# Learned estimates of DFT results for possibly hypothetical materials

PbZrO$_3$/KNbO$_3$, strained to BiYO$_3$ (001) | an ML model of a dielectric-dependent hybrid+SOC (remark: this method failed a lab check) | VBO (first layer relative to the second layer) 0.5 eV
BaZr$_{0.75}$Ti$_{0.25}$O$_3$/Ca$_{0.5}$Pb$_{0.5}$Sn$_{0.5}$Ti$_{0.5}$O$_3$, strained to SrTiO$_3$ (001) | an ML model of a dielectric-dependent hybrid+SOC (remark: this method failed a lab check) | VBO (first layer relative to the second layer) -1.4 eV
NaTa$_{0.75}$Sb$_{0.25}$O$_3$/LaAlO$_3$, strained to SrGeO$_3$ (001) | an ML model of a dielectric-dependent hybrid+SOC (remark: this method failed a lab check) | VBO (first layer relative to the second layer) -0.5 eV
LaSc$_{0.5}$In$_{0.5}$O$_3$/BaSnO$_3$, strained to KTaO$_3$ (001) | an ML model of a dielectric-dependent hybrid+SOC (remark: this method failed a lab check) | VBO (first layer relative to the second layer) 0.7 eV
β-(Al$_{0.375}$Ga$_{0.625}$)$_2$O$_3$/β-(In$_{0.125}$Ga$_{0.875}$)$_2$O$_3$, strained to β-Al$_{1.25}$In$_{0.5}$Ga$_{0.25}$O$_3$ (001) | an ML model of a dielectric-dependent hybrid+SOC (remark: this method failed a lab check) | VBO (first layer relative to the second layer) 0.0 eV
KTa0.25Nb0.75O3/SrSnO3 on Ba0.5Pb0.5Hf0.25Sn0.75O3(001) | an ML model of a dielectric-dependent hybrid+SOC (remark: this method failed a lab check) | VBO (first layer relative to the second layer) 0.8 eV
AgNbO3/BiAl0.25Sc0.75O3 heterojunction, (001) orientation, at the in-plane lattice constant of KNbO3 | an ML model of a dielectric-dependent hybrid+SOC (remark: this method failed a lab check) | VBO (first layer relative to the second layer) 0.0 eV
BaTi$_{0.5}$Ge$_{0.5}$O$_3$/Ba$_{0.5}$Ca$_{0.5}$TiO$_3$, strained to K$_{0.5}$Ag$_{0.5}$TaO$_3$ (001) | an ML model of a dielectric-dependent hybrid+SOC (remark: this method failed a lab check) | VBO (first layer relative to the second layer) -0.1 eV